Estimates from a network trained on simulations:

ML-r2SCAN+rVV10 with HSE06 band edges gives Cmcm ScGe2(010) on F-43m AlSb(110) (remark: this method failed a lab check) a Schottky barrier height for holes of 0.57 eV. ML-r2SCAN+rVV10 with HSE06 band edges gives R-3m BaSiF6(10-10) covered by Fm-3m Ni(110) (remark: this method failed a lab check) a Schottky barrier height for holes of 6.68 eV. ML-r2SCAN+rVV10 with HSE06 band edges predicts that Fm-3m MgSe(100) covered by Fm-3m ZrN(100) (remark: this method failed a lab check) has a Schottky barrier height for holes of 2.65 eV. ML-r2SCAN+rVV10 with HSE06 band edges gives Pm-3m BaSnO3(100) covered by P4/nmm PaAs2(001) (remark: this method failed a lab check) a Schottky barrier height for holes of 2.82 eV. ML-r2SCAN+rVV10 with HSE06 band edges predicts that P21/c La2SiO5(100) covered by Im-3m V(110) (remark: this method failed a lab check) has a Schottky barrier height for holes of 4.75 eV. ML-r2SCAN+rVV10 with HSE06 band edges gives I4mm BaSrTi2O6(100) [perovskite (110)] covered by P6/mmm ThNi2(10-10) (remark: this method failed a lab check) a Schottky barrier height for holes of 3.22 eV. ML-r2SCAN+rVV10 with HSE06 band edges gives P61 In2Se3(10-10) covered by P63/mmc Ti2AlN(0001) (remark: this method failed a lab check) a Schottky barrier height for holes of 1.34 eV. ML-r2SCAN+rVV10 with HSE06 band edges gives P63/mmc BaAgP(0001) covered by Fd-3m Ti2C(111) (remark: this method failed a lab check) a Schottky barrier height for holes of -0.26 eV. ML-r2SCAN+rVV10 with HSE06 band edges gives Ibam SiSe2(110) covered by Pm-3m MgPd(100), fit 4 (remark: this method failed a lab check) a Schottky barrier height for holes of 2.27 eV. ML-r2SCAN+rVV10 with HSE06 band edges gives Pnma SrH2(100) covered by P63/mmc Zr2InN(0001) (remark: this method failed a lab check) a Schottky barrier height for holes of 3.28 eV. ML-r2SCAN+rVV10 with HSE06 band edges predicts that Fd-3m La2Hf2O7(110) covered by Im-3m V(100) (remark: this method failed a lab check) has a Schottky barrier height for holes of 4.35 eV. ML-r2SCAN+rVV10 with HSE06 band edges gives Fm-3m HoTe(100) on F-43m YPtSb(110) (remark: this method failed a lab check; 4f levels left out) a Schottky barrier height for holes of -0.09 eV.